ML estimates for materials that may not exist (not simulated directly).

Ag3 Mn2 Si1 (P2_1/m, #11) / ML-r²SCAN / predicted Eg 0.0 eV
CoSn2/F-terminated diamond(001) / ML-r²SCAN / interfacial energy σ -3.5 J m⁻²
Al (Fm-3m, #225), dilute solid solution of arsenic / ML-r²SCAN / ΔH_sol (elemental solute reference) 0.8 eV
ScPt(110) deposited on ZnF2(100) / ML-r²SCAN+rVV10 with HSE06 band edges (remark: this method failed a lab check) / electron Schottky barrier 0.9 eV
YRh5/AlAs(001) / ML-r²SCAN with HSE06 band edges (remark: this method failed a lab check) / electron Schottky barrier 0.8 eV
Fe1 Ni1 Sb2 Sr1 (I-4m2, #119) / ML-r²SCAN / intraband plasma frequency 2.3 eV
manganese in tantalum at 550 K / ML-r²SCAN / ΔG_seg at grain boundaries -0.7 eV
Ag1 Ga1 Ge1 Te4 (I-4, #82) / ML-r²SCAN / bulk modulus B0 30 GPa
Au(111)/WO3(001) interface / ML-r²SCAN+rVV10 with HSE06 band edges / electron Schottky barrier 0.4 eV
AgHg2BS4 (Pmn21), Rh on B's site / an ML model of the study of a defect (r²SCAN, against HSE06's band edges) (remark: further charges may be stable) / defect formation enthalpy at mid-gap EF under the growth conditions most favourable to the defect 1.5 eV
Cr3 Cu1 Ge1 Se7 (P6_3, #173), substitutional N impurity at the Se site / ML-r²SCAN+rVV10 with HSE06 band edges (remark: further charges may be stable) / (1-/0) acceptor level above the valence band 0.1 eV
Ba2MgAsP (C2/m) / ML-r²SCAN / electronic contribution to the dielectric constant 7.6
Ba1 Co3 O8 Zn1 (P-42m, #111), V(Zn) migration, ion charge: 2, path: the easiest / ML-r²SCAN+U on a learned potential's paths / migration energy ΔEm 1.3 eV
body-centered cubic Nb, dilute solid solution of antimony / ML-r²SCAN / ΔH_sol (elemental solute reference) -1.1 eV
P42/mnm MoO2(101) on Pca21 ZrO2(210) / ML-r²SCAN+rVV10 with HSE06 band edges (remark: this method failed a lab check) / electron Schottky barrier 1.7 eV
interface between largely disordered Ni3Sr and a-HfO2, with 7 interfacial O atoms per nm² / ML-r²SCAN (remark: a learned potential made the glass; this method failed a lab check) / gate electrode EWF 4.0 eV